# Learned estimates of DFT results for real and hypothetical materials

1. a-Ge21Si12Te24Se43 (at.%): ML-r2SCAN+rVV10 (remark: a learned potential made the glass) modulus of elasticity in tension 17 GPa
2. Zn0.9375Mg0.0625S0.9375Te0.0625/MgTe on Zn0.5Mg0.5Se(001): ML-HSE06 + SOC (remark: this method failed a lab check) Ev(Zn0.9375Mg0.0625S0.9375Te0.0625) - Ev(MgTe) -0.6 eV
3. amorphous In46Nb36Ag18 oxide: ML-r2SCAN+rVV10 (remark: a learned potential made the glass) modulus of elasticity in tension 85 GPa
4. Ba6PdIn (space group #12): ML-PBEsol + SOC room-temperature resistivity 114 μΩ cm
5. CaH2(011) [Pnma]/CdTe(110) [F-43m], lattice match 2: ML-r2SCAN+rVV10 with HSE06 band edges Ev(CaH2) - Ev(CdTe) -1.4 eV
6. C11H15N5S (space group #2), Vac_N, in the growth limit that most favours this defect: ML-r2SCAN+rVV10 with HSE06 band edges (remark: further charges may be stable) formation energy with the Fermi level at midgap 1.4 eV
7. Ir2Zn (space group P6322): ML-GGA-PBEsol rigidity modulus 110 GPa
8. KNaSc2Cr4O16 (space group P-1): ML-r²SCAN (remark: without LO-TO splitting) ω_max(Γ) 1036 cm⁻¹
9. La2SbS5 (space group #12): ML-r²SCAN estimated energy gap 1.1 eV
10. MoS2 (space group R3m), Co on Mo's site: ML-r2SCAN+rVV10 with HSE06 band edges (remark: further charges may be stable) (1-/0) acceptor level above the valence band 0.5 eV
11. Si0.8125Ge0.1875/Si0.75Ge0.25 heterojunction, (110) orientation, at the in-plane lattice constant of Ge: ML-HSE06 + SOC (remark: this method failed a lab check) Ec(Si0.75Ge0.25) - Ec(Si0.8125Ge0.1875) 0.0 eV
12. Cs2CuVO4(101) (space group #12), from the bulk band edges: ML-r2SCAN+U VBM depth below vacuum 3.8 eV
13. SrZnSn2O6 (space group #15), Zn_Sr, in the growth limit that most favours this defect: ML-r2SCAN with HSE06 band edges (remark: further charges may be stable) formation energy with the Fermi level at midgap 1.3 eV
14. In0.5Ga0.5P/Al0.8125Ga0.1875As0.625Sb0.375 on GaAs(001): ML-HSE06 + SOC (remark: this method failed a lab check) Ev(In0.5Ga0.5P) - Ev(Al0.8125Ga0.1875As0.625Sb0.375) -0.7 eV
15. KRb(HF2)2 (space group #97): ML-r²SCAN effective hole mass 10 m_0
16. Cs2RhOI5 (space group #60): ML-r2SCAN+rVV10 and HSE06 total (electronic + ionic) dielectric constant 7